ML-r2SCAN predicts that ZrBeGa$_4$GeCN$_6$ (R3m, No. 160) has a r2SCAN-calculated ε$_{inf}$ of 6.3. ML-r2SCAN predicts that Cs5Mo4AsO16 (P-1) has a r2SCAN-calculated ε$_{inf}$ of 2.9. ML-r2SCAN gives C8H4Br3N (Pccn) a r2SCAN-calculated ε$_{inf}$ of 3.1. ML-r2SCAN and r2SCAN+rVV10 predicts that strontium tin lead selenide (Sr$_6$SnPbSe$_8$) (P2$_1$/m, No. 11) has a high-frequency relative permittivity of 6.4. ML-HSE06, on the structure from r2SCAN+U gives YIr(BO$_3$)$_2$ (R$\bar{3}$, No. 148) a high-frequency relative permittivity of 3.8. ML-r2SCAN gives cesium palladium selenide (Cs$_2$Pd$_3$Se$_4$) (Fddd, No. 70) a high-frequency relative permittivity of 6.9. ML-r2SCAN and HSE06 predicts that Ca$_3$Hg$_3$(PO$_4$)$_4$ (P2$_1$/c, No. 14) has a high-frequency relative permittivity of 3.1. ML-HSE06 gives calcium peroxide (P1, No. 1) a high-frequency relative permittivity of 2.9. ML-HSE06 gives CdLaAlTePo3 (P1) a high-frequency relative permittivity of 9. ML-r2SCAN gives PbMg$_3$Gd$_8$Sn$_4$N$_{16}$ (I$\bar{4}$m2, No. 119) a r2SCAN-calculated ε$_{inf}$ of 8. ML-HSE06 predicts that gadolinium copper oxide (GdCuO$_3$) (R$\bar{3}$c, No. 167) has a high-frequency relative permittivity of 10. ML-HSE06 gives Cs2KAl3F12 (R-3m) a high-frequency relative permittivity of 2.0. ML-HSE06 predicts that Ba4Sr2Bi2SbAu3 (P21) has a high-frequency relative permittivity of 12. ML-HSE06 predicts that digallium tritelluride (Imm2, No. 44) has a high-frequency relative permittivity of 9. ML-HSE06 predicts that magnesium cadmium zinc oxide (MgCdZnO$_3$) (Cm, No. 8) has a high-frequency relative permittivity of 3.6. ML-HSE06 predicts that potassium protactinium neptunium nitride (K$_2$PaNpN$_4$) (P2/m, No. 10) has a high-frequency relative permittivity of 5.6.